| compound | space group | case | method | formation enthalpy [eV] |
|---|---|---|---|---|
| Rb2Ge2Se5 | P42/nnm, No. 134 | Vac_Se⁰ center, Se-rich | ML-DFT (r2SCAN) | 1.17 |